# Neural-network predictions for materials that may not exist (not simulated directly)

Within ML-r²SCAN+rVV10, Ni(111) on Ti-ended Ti2AlC(0001) (211 MAX structure) (remark: this method failed a lab check) is found to have a work of separation of 5.44 J/m2.
Within ML-r²SCAN+rVV10, the Au(111)/ScN(001) interface (remark: this method failed a lab check) is found to have a work of separation of 1.34 J/m2.
Within ML-r²SCAN+rVV10, the Al(001)/NiGe(111) interface (remark: this method failed a lab check) is found to have a work of separation of 2.31 J/m2.
the Pd(111)/Ta<sub>3</sub>N<sub>5</sub>(110) interface was studied in ML-r²SCAN+rVV10 (remark: this method failed a lab check), where its work of separation equals 2.02 J/m2.